Machine-learning estimates, not calculations

Ca2Si(100) [Pnma] with a GaBO3(10-14) [R-3c] overlayer by ML-r²SCAN+rVV10 → work of separation 1.09 J/m²
NdZn(100) [Pm-3m] with a PrMg2(111) [Fd-3m] overlayer by ML-r²SCAN+rVV10 → work of separation 2.12 J/m²
Ru(10-11) [P63/mmc] with a Nb(100) [Im-3m] overlayer by ML-r²SCAN+rVV10 → work of separation 5.2 J/m²
Ba3V2O8(0001) [R-3m] with a B13C2(0001) [R-3m] overlayer by ML-r²SCAN+rVV10 (remark: this method failed a lab check: work of separation) → work of separation 1.71 J/m²